These calculated values have been blurred a little, so none is exact

compound, system, functional, remark, result
wurtzite AlN, defect pair of a substitutional Sc impurity at the Al site and a substitutional Ti impurity at the Al site, approximate HSE06, -, E(0/-) - E_VBM 4.87 eV
baddeleyite-type HfO2, defect pair of a substitutional La impurity at the Hf site and a substitutional Sr impurity at the Hf site, approximate HSE06, the host may rearrange around La_Hf–Sr_Hf(-1), E(-/3-) - E_VBM 1.37 eV